| Formula | Symmetry | Case | Functional | Remark | Result |
|---|---|---|---|---|---|
| Si0.31Zn0.3Ge0.24B0.15Ox glass | - | - | ML-r²SCAN+rVV10 | a learned potential made the glass | density (d) 3.5 g cm⁻³ |
| KTl8SbTe6 | P-1 | - | ML-r²SCAN+rVV10 | - | predicted electronic band gap 0.6 eV |
| Si5As2 | C2/m, no. 12 | (001) surface | ML-r²SCAN+rVV10 | - | surface energy per unit area 0.8 J m-2 |
| Gd3Si2O6Cl5 | C2221 | temperature: 300 | ML-r²SCAN | - | isotope-pure κph at room temperature, averaged over directions (BTE, r2SCAN) 1.1 W m-1 K-1 |